Estimates, from a fitted model

# ML-estimated energy gap [eV]; ML-estimated formation enthalpy [eV atom⁻¹]; ML-estimated atomic volume [Å³]; ML-estimated Young's modulus [GPa]; ML-estimated hardness [GPa]
In0.25Ga0.75Sb: 0.51, -0.19, 29.8, 72, 3.71
TbOBiSe2 (P4/nmm): 0.73, -1.8, 23.0, 77, 2.10
Co2H4O10S3Sr9: 2.31, -2.3, 15.76, 90, 4.15
Cu0.8Ag0.2P2: 1.43, -0.17, 16.90, 110, 5.8
Ga2In2SeSrTe6: 1.35, -0.72, 32.3, 40, 2.15
La5Cu5.064Co1.266S7O4: 1.77, -1.9, 17.20, 110, 3.77
Cs2CuSe6Y3: 1.82, -1.8, 28.8, 60, 2.32
Li0.5Zn0.5Ge0.7In1.3P3: 1.79, -0.36, 22.1, 90, 6.2
ZnPbS0.3O2.7: 3.18, -1.5, 15.13, 65, 2.96
RbPH10C4Se2F6: 4.14, -0.9, 12.39, 13, 1.15
FeCl0.92F1.08: 4.45, -1.9, 16.57, 55, 1.92
Cd0.7Zn0.3Se: 1.92, -0.76, 26.4, 51, 1.05
PbTi0.42Sn0.58O3: 3.23, -2.0, 13.23, 130, 4.15
monoclinic AsBeFSn (Cc): 1.17, -1.1, 17.52, 64, 3.89
Ca0.1Mg0.9O (Fm-3m): 7.36, -3.1, 9.82, 270, 8.9
Si0.9Ga0.1: 0.98, -0.02, 19.75, 130, 8.5